These calculated values have been blurred a little, so none is exact.

If you need the binding energy (positive if they attract) (between neutral defects) for substitutional B on the Ga site paired with substitutional C on the Ga site in wurtzite gallium(III) nitride, approximate HSE06 hybrid DFT gives 0.5 eV.
Within approximate HSE06 hybrid DFT, the binding energy (positive if they attract) (between neutral defects) for substitutional F on the N site paired with substitutional S on the N site in α-gallium(III) nitride comes to 0.92 eV.
We consider substitutional Nb on the Hf site paired with substitutional Zr on the Hf site in monoclinic hafnium dioxide (P2₁/c, no. 14), for which the approximate HSE06 hybrid DFT binding energy (positive if they attract) (between neutral defects) is about 0.2 eV.
Next is substitutional C on the N site paired with substitutional Fe on the Ga site in hexagonal gallium(III) nitride, where approximate HSE06 hybrid DFT puts the binding energy (positive if they attract) (between neutral defects) at about 1.0 eV.
